Estimates from a network trained on simulations for known or invented materials.

Crystal; Symmetry; Functional; Permittivity at 633 nm (ε1)
Mg2ScB6O3; P6/mmm; ML-r2SCAN meta-GGA; 3.0
monoclinic Au5Tl; C2/m; ML-r2SCAN meta-GGA; -13.1
tetragonal LaSbZr; P4/nmm; ML-r2SCAN+rVV10; 4.1
cubic GaIrLaPd; F-43m; ML-r2SCAN meta-GGA; -1.8
hexagonal Hf12Mn4Ni3Pt3; P-62m; ML-r2SCAN meta-GGA; 1.0
tetragonal Ba4GaP4Sb; P-421m; ML-r2SCAN+rVV10; 7.6
rhombohedral CoGaMg2Sc4; R-3m; ML-r2SCAN meta-GGA; 0.9
orthorhombic Ba2Pt5Si4; Fmmm; ML-r2SCAN meta-GGA; -1.7
tetragonal La2P4Rh3Ti; P-4m2; ML-r2SCAN meta-GGA; 5.3
hexagonal In3Ni2Sc3; P-62m; ML-r2SCAN meta-GGA; -2.7
tetragonal Au4CuRh; P4/mmm; ML-r2SCAN meta-GGA; -12.3
Ti3Cr8Al; R3m; ML-r2SCAN meta-GGA; -2.2
tetragonal Au3Ba2PdZn4; P-4m2; ML-r2SCAN meta-GGA; -9.5
Ti6Mg7; R-3m; ML-r2SCAN meta-GGA; -7.7
Ca6Cr4Ga3Ni2C3; P-62m; ML-r2SCAN meta-GGA; 0.8
Ta4O5; I4/m; ML-r2SCAN meta-GGA; 8.7
cubic GaHfSc2; Fm-3m; ML-r2SCAN meta-GGA; -0.4
triclinic C2Si3Th3Zr4; P-1; ML-r2SCAN meta-GGA; 5.5
tetragonal GaLaMgNi; P4/nmm; ML-r2SCAN meta-GGA; -4.0
tetragonal AlCaMgZn4; I4/mmm; ML-r2SCAN meta-GGA; -18.8
monoclinic Ag3Ge5Sr6; Cm; ML-r2SCAN meta-GGA; 6.4
cubic GaNiRuSc; F-43m; ML-r2SCAN meta-GGA; 0.7
cubic Fe8RhS8; Fm-3m; ML-r2SCAN meta-GGA; 1.3
tetragonal AlBiCr4GeHoO16; P4/mmm; ML-r2SCAN+U; 5.3